Machine-learning estimates, not calculations

According to surrogate HSE06, the Mo–Fe complex ($\mathrm{Mo_{Ga}}$–$\mathrm{Fe_{Ga}}$) in GaN has a binding energy for ($\mathrm{Fe_{Ga}}$–$\mathrm{Mo_{Ga}}$)$^{•••}$ formed from $\mathrm{Fe_{Ga}}^{×}$ + $\mathrm{Mo_{Ga}}^{•••}$ (energy cost of separating the pair) of -0.05 eV.

At the estimated HSE06 level, the K–Al complex ($\mathrm{K_{i}}$–$\mathrm{Al_{Sn}}$) in rutile SnO$_{2}$ (remark: shallow levels aren't counted) shows an ε(0/1+) − E$_{v}$ of 0.42 eV.

According to estimated HSE06, the Nb–Ga complex ($\mathrm{Nb_{Zr}}$–$\mathrm{Ga_{Zr}}$) in tetragonal ZrSiO$_{4}$ [I4$_{1}$/amd] (remark: shallow levels aren't counted) has an ε(3−/2−) − E$_{v}$ of 6.27 eV.

At the ML-predicted HSE06 level, Sn on C's site next to interstitial Ni in C [Fd-3m] (remark: shallow levels aren't counted) shows an ε(1−/0) − E$_{v}$ of 4.18 eV.

At the surrogate HSE06 level, Cl on O's site next to La on Ti's site in rutile TiO2 [P42/mnm] shows a binding energy for ($\mathrm{Cl_{O}}$–$\mathrm{La_{Ti}}$)$^{••}$ formed from $\mathrm{Cl_{O}}^{•••}$ + $\mathrm{La_{Ti}}$′ (energy cost of separating the pair) of 0.31 eV.

According to ML-predicted HSE06, the vacancy–F complex ($\mathrm{v_{N}}$–$\mathrm{F_{N}}$) in cubic BN [F-43m] has a binding energy for E$_{F}$ at midgap (energy cost of separating the pair) of -0.17 eV.

At the surrogate HSE06 level, the Zn–B complex ($\mathrm{Zn_{Ga}}$–$\mathrm{B_{Ga}}$) in beta-Ga$_{2}$O$_{3}$ [C2/m] (remark: shallow levels aren't counted) shows an ε(1−/0) − E$_{v}$ of 1.25 eV.

At the ML-predicted HSE06 level, the C–Lu complex ($\mathrm{C_{i}}$–$\mathrm{Lu_{Hf}}$) in baddeleyite-type HfO$_{2}$ shows a binding energy for ($\mathrm{Lu_{Hf}}$–$\mathrm{C_{i}}$)′′′ formed from $\mathrm{Lu_{Hf}}$′ + $\mathrm{C_{i}}$′′ (energy cost of separating the pair) of -0.2 eV.

At the ML-estimated HSE06 level, interstitial O next to interstitial vanadium (V, which isn't a vacancy) in α-quartz SiO2 [P3221] shows a binding energy for ($\mathrm{O_{i}}$–$\mathrm{vanadium_{i}}$)$^{×}$ formed from $\mathrm{O_{i}}$′ + $\mathrm{vanadium_{i}}^{•}$ (energy cost of separating the pair) of 3.43 eV.

At the estimated HSE06 level, Mo migration by the interstitial mechanism in ZnS [F-43m] (zinc-blende, charge +1) shows a migration barrier of 0.96 eV.

According to ML-estimated HSE06, the Mn–Sn complex ($\mathrm{Mn_{i}}$–$\mathrm{Sn_{In}}$) in monoclinic InGaZnO$_{4}$ [P2/m] (ordered alloy) (remark: shallow levels aren't counted) has an E$_{c}$ − ε(1+/2+) of 0.59 eV.

At the ML-estimated HSE06 level, the Sn–Al complex ($\mathrm{Sn_{Ge}}$–$\mathrm{Al_{Si}}$) in zinc-blende Si$_{0.5}$Ge$_{0.5}$ [F-43m] (ordered alloy) shows a binding energy for E$_{F}$ at midgap (energy cost of separating the pair) of -0.05 eV.

At the ML-estimated r2SCAN level, $\mathrm{Ru_{i}}$ migration in AlAs (charge state +2) shows a migration barrier of 1.47 eV.

According to ML-predicted HSE06, the H–Cl complex ($\mathrm{H_{i}}$–$\mathrm{Cl_{i}}$) in Ge has a binding energy for ($\mathrm{Cl_{i}}$–$\mathrm{H_{i}}$)$^{×}$ formed from $\mathrm{Cl_{i}}^{•}$ + $\mathrm{H_{i}}$′ (energy cost of separating the pair) of 1.39 eV.

According to ML-estimated HSE06, the N–Ga complex ($\mathrm{N_{i}}$–$\mathrm{Ga_{Al}}$) in α-Al$_{2}$O$_{3}$ (remark: shallow levels aren't counted) has an E$_{c}$ − ε(3−/1−) of 0.39 eV.

At the ML-HSE06 level, vanadium at an interstitial site adjacent to F at an interstitial site in Si shows a binding energy for ($\mathrm{F_{i}}$–$\mathrm{vanadium_{i}}$)$^{•}$ formed from $\mathrm{F_{i}}^{•}$ + $\mathrm{vanadium_{i}}^{×}$ (energy cost of separating the pair) of 1.35 eV.

At the ML-r2SCAN level, Sr migration by the interstitial mechanism in MoS2 [P63/mmc] (bulk 2H, charge +2) shows a migration barrier of 1.47 eV.

According to ML-predicted HSE06, the H–Al complex ($\mathrm{H_{i}}$–$\mathrm{Al_{Ga}}$) in GaP has a binding energy for E$_{F}$ at midgap (energy cost of separating the pair) of 0.11 eV.

At the estimated HSE06 level, the Zr–S complex ($\mathrm{Zr_{Al}}$–$\mathrm{S_{O}}$) in rhombohedral LaAlO$_{3}$ [R-3c] (remark: shallow levels aren't counted) shows an ε(1+/3+) − E$_{v}$ of 1.46 eV.

At the estimated HSE06 level, the P–Ca complex ($\mathrm{P_{Ga}}$–$\mathrm{Ca_{Ga}}$) in GaSb (remark: shallow levels aren't counted) shows an E$_{c}$ − ε(1−/1+) of 0.14 eV.

At the ML-estimated HSE06 level, the Pd–O complex ($\mathrm{Pd_{C}}$–$\mathrm{O_{Si}}$) in 3C-SiC shows a binding energy for ($\mathrm{O_{Si}}$–$\mathrm{Pd_{C}}$)$^{••}$ formed from $\mathrm{O_{Si}}^{•}$ + $\mathrm{Pd_{C}}^{•}$ (energy cost of separating the pair) of 2.38 eV.

At the ML-HSE06 level, the Zr–Li complex ($\mathrm{Zr_{i}}$–$\mathrm{Li_{i}}$) in monoclinic ZrO$_{2}$ [P2$_{1}$/c] (remark: shallow levels aren't counted) shows an ε(2+/3+) − E$_{v}$ of 4.13 eV.

At the surrogate HSE06 level, the Na–Be complex ($\mathrm{Na_{i}}$–$\mathrm{Be_{Al}}$) in AlN shows a binding energy for ($\mathrm{Be_{Al}}$–$\mathrm{Na_{i}}$)$^{×}$ formed from $\mathrm{Be_{Al}}$′ + $\mathrm{Na_{i}}^{•}$ (energy cost of separating the pair) of 1.12 eV.

According to estimated HSE06, the Cl–B complex ($\mathrm{Cl_{Se}}$–$\mathrm{B_{W}}$) in 2H-WSe$_{2}$ [P6$_{3}$/mmc] has a binding energy for ($\mathrm{B_{W}}$–$\mathrm{Cl_{Se}}$)′ formed from $\mathrm{B_{W}}$′′ + $\mathrm{Cl_{Se}}^{•}$ (energy cost of separating the pair) of 1.45 eV.